Learned estimates of DFT results for real and hypothetical materials (not first-principles results):

Calculations on the BaZr0.75Hf0.25O3/YSc0.5Lu0.5O3 heterojunction, strained to La0.5Bi0.5Ga0.25Sc0.75O3 (001) with an ML model of a dielectric-dependent hybrid with spin–orbit coupling (remark: this method failed a lab check) yield a conduction band step from BaZr0.75Hf0.25O3 to YSc0.5Lu0.5O3 of 2.1 eV.
With an ML model of a dielectric-dependent hybrid with spin–orbit coupling, we obtain for La0.5Bi0.5YO3/Y0.5Bi0.5Sc0.25In0.75O3 on SrHf0.75Ti0.25O3(001) (remark: this method failed a lab check) a conduction band step from La0.5Bi0.5YO3 to Y0.5Bi0.5Sc0.25In0.75O3 of 0.2 eV.
With an ML model of a dielectric-dependent hybrid with spin–orbit coupling, we obtain for the β-Al0.75Ga1.25O3/β-Al1.5In0.5O3 heterojunction, strained to β-Ga2O3 (−201) (remark: this method failed a lab check) a conduction band step from β-Al0.75Ga1.25O3 to β-Al1.5In0.5O3 of 0.4 eV.
Calculations on the β-Al0.25In0.25Ga1.5O3/β-Al0.75Ga1.25O3 heterojunction, strained to β-Al0.75In0.25GaO3 (010) with an ML model of a dielectric-dependent hybrid with spin–orbit coupling (remark: this method failed a lab check) yield a conduction band step from β-Al0.25In0.25Ga1.5O3 to β-Al0.75Ga1.25O3 of 0.8 eV.
With an ML model of a dielectric-dependent hybrid with spin–orbit coupling, we obtain for the β-In0.5Ga1.5O3/β-Al0.5In0.5GaO3 heterojunction, strained to β-Al0.5Ga1.5O3 (−201) (remark: this method failed a lab check) a conduction band step from β-In0.5Ga1.5O3 to β-Al0.5In0.5GaO3 of 0.3 eV.
Calculations on the β-AlGaO3/β-Al1.5In0.25Ga0.25O3 heterojunction, strained to β-Al0.5Ga1.5O3 (001) with an ML model of a dielectric-dependent hybrid with spin–orbit coupling (remark: this method failed a lab check) yield a conduction band step from β-AlGaO3 to β-Al1.5In0.25Ga0.25O3 of -0.1 eV.
With an ML model of a dielectric-dependent hybrid with spin–orbit coupling, we obtain for the KNbO3/K0.5Ag0.5TaO3 heterojunction, strained to SrHf0.5Ge0.5O3 (001) (remark: this method failed a lab check) a conduction band step from KNbO3 to K0.5Ag0.5TaO3 of 0.7 eV.
With an ML model of a dielectric-dependent hybrid with spin–orbit coupling, we obtain for the β-AlIn0.25Ga0.75O3/β-In0.25Ga1.75O3 heterojunction, strained to β-In0.25Ga1.75O3 (−201) (remark: this method failed a lab check) a conduction band step from β-AlIn0.25Ga0.75O3 to β-In0.25Ga1.75O3 of -0.6 eV.
Calculations on the LaInO3/La0.5Bi0.5Sc0.5In0.5O3 heterojunction, strained to CaZr0.75Hf0.25O3 (001) with an ML model of a dielectric-dependent hybrid with spin–orbit coupling (remark: this method failed a lab check) yield a conduction band step from LaInO3 to La0.5Bi0.5Sc0.5In0.5O3 of -0.3 eV.
Calculations on the KTa0.5Sb0.5O3/BiGaO3 heterojunction, strained to NdGaO3 (001) with an ML model of a dielectric-dependent hybrid with spin–orbit coupling (remark: this method failed a lab check) yield a conduction band step from KTa0.5Sb0.5O3 to BiGaO3 of -0.8 eV.
With an ML model of a dielectric-dependent hybrid with spin–orbit coupling, we obtain for the PbZr0.25Ti0.75O3/SrSnO3 heterojunction, strained to SrTiO3 (001) (remark: this method failed a lab check) a conduction band step from PbZr0.25Ti0.75O3 to SrSnO3 of 0.5 eV.
With an ML model of a dielectric-dependent hybrid with spin–orbit coupling, we obtain for the PbTiO3/LaScO3 heterojunction, strained to Ba0.5Pb0.5Sn0.5Ti0.5O3 (001) (remark: this method failed a lab check) a conduction band step from PbTiO3 to LaScO3 of 2.8 eV.
With an ML model of a dielectric-dependent hybrid with spin–orbit coupling, we obtain for the SrTiO3/Ba0.5Sr0.5Ti0.25Ge0.75O3 heterojunction, strained to SrTiO3 (001) (remark: this method failed a lab check) a conduction band step from SrTiO3 to Ba0.5Sr0.5Ti0.25Ge0.75O3 of 0.2 eV.
Calculations on the AgNbO3/Ba0.5Sr0.5Zr0.25Hf0.75O3 heterojunction, strained to SrTiO3 (001) with an ML model of a dielectric-dependent hybrid with spin–orbit coupling (remark: this method failed a lab check) yield a conduction band step from AgNbO3 to Ba0.5Sr0.5Zr0.25Hf0.75O3 of 2.5 eV.
With an ML model of a dielectric-dependent hybrid with spin–orbit coupling, we obtain for the K0.5Ag0.5NbO3/Ca0.5Pb0.5SnO3 heterojunction, strained to BiScO3 (001) (remark: this method failed a lab check) a conduction band step from K0.5Ag0.5NbO3 to Ca0.5Pb0.5SnO3 of 1.0 eV.
Calculations on the LaGa0.75Sc0.25O3/K0.5Ag0.5Nb0.75Sb0.25O3 heterojunction, strained to PbTiO3 (001) with an ML model of a dielectric-dependent hybrid with spin–orbit coupling (remark: this method failed a lab check) yield a conduction band step from LaGa0.75Sc0.25O3 to K0.5Ag0.5Nb0.75Sb0.25O3 of -3.4 eV.
Calculations on Ca0.5Pb0.5SnO3/NaSbO3 on NdScO3(001) with an ML model of a dielectric-dependent hybrid with spin–orbit coupling (remark: this method failed a lab check) yield a conduction band step from Ca0.5Pb0.5SnO3 to NaSbO3 of -1.8 eV.
Calculations on the LaAl0.75Sc0.25O3/PbTiO3 heterojunction, strained to KTaO3 (001) with an ML model of a dielectric-dependent hybrid with spin–orbit coupling (remark: this method failed a lab check) yield a conduction band step from LaAl0.75Sc0.25O3 to PbTiO3 of -2.5 eV.
With an ML model of a dielectric-dependent hybrid with spin–orbit coupling, we obtain for the Sr0.5Pb0.5Zr0.75Hf0.25O3/KTa0.5Sb0.5O3 heterojunction, strained to LaAl0.5Ga0.5O3 (001) (remark: this method failed a lab check) a conduction band step from Sr0.5Pb0.5Zr0.75Hf0.25O3 to KTa0.5Sb0.5O3 of 0.0 eV.
Calculations on the PbTiO3/LaScO3 heterojunction, strained to PbZrO3 (001) with an ML model of a dielectric-dependent hybrid with spin–orbit coupling (remark: this method failed a lab check) yield a conduction band step from PbTiO3 to LaScO3 of 2.7 eV.
Calculations on BaTi0.5Ge0.5O3/BiAl0.5Ga0.5O3 on AgTaO3(001) with an ML model of a dielectric-dependent hybrid with spin–orbit coupling (remark: this method failed a lab check) yield a conduction band step from BaTi0.5Ge0.5O3 to BiAl0.5Ga0.5O3 of -0.6 eV.
Calculations on the Sr0.5Pb0.5Zr0.75Ti0.25O3/PbSnO3 heterojunction, strained to LaScO3 (001) with an ML model of a dielectric-dependent hybrid with spin–orbit coupling (remark: this method failed a lab check) yield a conduction band step from Sr0.5Pb0.5Zr0.75Ti0.25O3 to PbSnO3 of -0.8 eV.
Calculations on the CaZr0.25Sn0.75O3/CaZr0.5Ti0.5O3 heterojunction, strained to NdGaO3 (001) with an ML model of a dielectric-dependent hybrid with spin–orbit coupling (remark: this method failed a lab check) yield a conduction band step from CaZr0.25Sn0.75O3 to CaZr0.5Ti0.5O3 of -0.6 eV.
With an ML model of a dielectric-dependent hybrid with spin–orbit coupling, we obtain for the β-Al0.25Ga1.75O3/β-Sc2O3 heterojunction, strained to β-Ga2O3 (−201) (remark: this method failed a lab check) a conduction band step from β-Al0.25Ga1.75O3 to β-Sc2O3 of 1.2 eV.